Properties predicted by machine learning for real and hypothetical materials:

A manganese-for-zinc substitution (Mn_Zn) in ordered Mg₀.₅Zn₀.₅Se (P-4m2) (in the growth environment that most promotes this defect) was studied in ML-r²SCAN+rVV10 with HSE06 band edges (remark: further charges may be stable), where its formation energy with the Fermi level at midgap equals -0.09 eV.